Estimated by a model fitted to DFT

- alpha-Al2O3 (space group R-3c), lanthanum at an aluminum site paired with niobium substituting for aluminum: ML-predicted HSE06 (remark: shallow levels aren't counted) 0/-1 thermodynamic level (from VBM) 6.92 eV
- low quartz (SiO2), As on Si's site next to Li on Si's site: ML-estimated HSE06 (remark: shallow levels aren't counted) +1/0 charge-state transition energy above the VBM 1.35 eV
- HfZrO4 (space group Pc), Lu replacing a Zr atom next to interstitial Mn, an ordered alloy: ML-estimated HSE06 (remark: shallow levels aren't counted) ε(+4/+3) measured down from the conduction band edge 4.55 eV
- wurtzite GaN, nearest-neighbour pair of substitutional F on the N site and one Ti atom in place of a host Ga atom: ML-estimated HSE06 (remark: shallow levels aren't counted) E_C − ε(+1/0) 0.42 eV
- diamond cubic Si (space group Fd-3m), Na_i-Na_i pair: ML-predicted HSE06 (remark: shallow levels aren't counted) +2/0 level relative to the VBM 0.98 eV
- Ge-I, complex of an Al_Ge substitution and substitutional In on the Ge sublattice: surrogate HSE06 binding energy at E_F = mid-gap -0.64 eV
- SiGe, ordered as zinc blende (the real alloy is random), single Sn atom replacing Ge and the Be-on-Ge substitution on neighbouring sites: ML-estimated HSE06 binding energy for Be_Ge(-2) + Sn_Ge(0) → Be_Ge–Sn_Ge(-2) 0.04 eV
- SiC (space group P63mc), Fe migration by the interstitial mechanism, 4H, charge +3: ML-HSE06 migration barrier 2.67 eV
- litharge-type SnO, Mo replacing a Sn atom beside C replacing an O atom: ML-HSE06 binding energy (positive if they attract) (C_O(0) + Mo_Sn(+1) → C_O–Mo_Sn(+1)) 0.55 eV
- rhombohedral LaAlO3 (space group R-3c), vacant La site immediately neighbouring a single Al vacancy: surrogate HSE06 binding energy of the -3 complex 0.54 eV
- bixbyite Sc2O3, O vacancy beside B at a Sc site: estimated HSE06 complex binding energy for total charge +2 1.29 eV
- monoclinic HfO2 (space group P21/c), empty Hf lattice site and Na at an interstitial site on neighbouring sites: ML-predicted HSE06 (remark: shallow levels aren't counted) 0/-1 thermodynamic level (from VBM) 1.54 eV
- monoclinic Ga2O3, complex of substitutional C on the Ga site and N occupying one O site at nearest-neighbour separation: surrogate HSE06 neutral-state association energy 3.09 eV
- ZrSiO4 (space group I41/amd, no. 141), substitutional rhenium impurity at the silicon site complexed with vanadium at an interstitial site: ML-HSE binding energy (Re_{Si} (q = -1) + vanadium_{i} (q = 0) -> (Re_{Si}–vanadium_{i}) (q = -1), energy cost of separating the pair) 1.96 eV
- bixbyite In2O3, Sb_In substitution beside a F atom occupying an O site: ML-predicted HSE06 equilibrium binding energy at mid-gap -0.95 eV
- hexagonal La2O3, Sb-on-La substitution immediately neighbouring Mn on the La sublattice: ML-estimated HSE06 binding energy associated with Mn_La(-2) + Sb_La(-2) → Mn_La–Sb_La(-4) 0.14 eV
- ZnSe (space group F-43m), Ti interstitial in charge state +1, zinc-blende: ML-estimated HSE06 rate-limiting migration barrier 1.34 eV
- monoclinic ZrO2 (space group P21/c), C_O-Sn_Zr complex: ML-HSE06 (remark: shallow levels aren't counted) transition level above valence band (+2/-2) 3.06 eV
- orthorhombic Si2N2O, W substituting for Si with a single F atom replacing O as its nearest neighbour: estimated HSE06 (remark: shallow levels aren't counted) position of the 0/-1 level above the VBM 3.98 eV
- InGaZnO4 (space group P2/m), nearest-neighbor pair of substitutional Zr on the In sublattice and a Hf_In substitution, an ordered alloy: ML-predicted HSE06 binding energy for Hf_In(+1) + Zr_In(+1) → Hf_In–Zr_In(+2) -0.06 eV
- cubic GaAs, Ca on the Ga sublattice as a nearest neighbour of substitutional Cu on the Ga site: surrogate HSE06 binding energy of the neutral pair 0.26 eV
- GaSb (space group F-43m), Ti migration by the vacancy mechanism, zinc-blende, on Ga's site, paired with a vacancy of Ga, charge +2: ML-r2SCAN migration barrier 1.74 eV
- β-Si3N4, nearest-neighbour pair of an empty N lattice site and substitutional Ga on the Si site: ML-predicted HSE06 binding energy (positive if they attract) (Ga_Si(-1) + v_N(0) → Ga_Si–v_N(-1)) 0.99 eV
- Cu2O, interstitial P in the +1 charge state, cuprite: ML-r2SCAN hopping barrier for long-range diffusion 0.84 eV